Approximate values from a learned model for materials that may not exist (not first-principles results):

With ML-r2SCAN+rVV10, we obtain for Rb3Zn4InF12 (C2) an elastic constant C33 of 91 GPa.
Calculations on Li14In7Co14Ni15Ir (Cmcm) with ML-r2SCAN yield a reflectance at a wavelength of 450 nm of 54 %.
With ML-r2SCAN+rVV10, we obtain for amorphous La61Ge25Mg14 oxide (remark: a learned potential made the glass) an average distance between bonded atoms of 2.31 Å.
Calculations on Na3Y3HfS8 (R-3m) with ML-r2SCAN + SOC yield a spin-splitting energy ΔE (CB) of 0 meV.
With ML-r2SCAN+rVV10, we obtain for amorphous 63SiO2–14.5Na2O–15.8TiO2–6.7Ta2O5 (mol%) (remark: a learned potential made the glass) an avg. CN of cations of 4.6.
With ML-r2SCAN + SOC, we obtain for C13H13F3P2O4S (P-1) a spin-splitting energy ΔE (CB) of 0 meV.
Calculations on Ni5SiSb (P4/mmm) with ML-r2SCAN yield a DOS at the Fermi level of 0.52 per eV per atom.
Calculations on Ni4Ir3Pd (P4/nmm) with ML-r2SCAN yield a magnetic energy difference ΔE = E_other − EFM (lowest-energy other order) of -1 meV per magnetic atom.
With ML-r2SCAN, we obtain for ScNb3(SbO4)6 (R3) a maximum longitudinal piezoelectric strain coefficient of 2 pC/N.
With ML-r2SCAN+rVV10, we obtain for the NbN(001)–Ir(111) interface (remark: this method failed a lab check) an angle of contact of 76 deg.
Calculations on CaRhSi3 (Cmmm) with ML-r2SCAN yield a resistivity–mean free path product along the best axis of 12 ×10⁻¹⁶ Ω m².
With ML-r2SCAN, we obtain for CaSrSnO4 (Imma) a bandgap calculated with spin–orbit coupling (SOC) of 3.1 eV.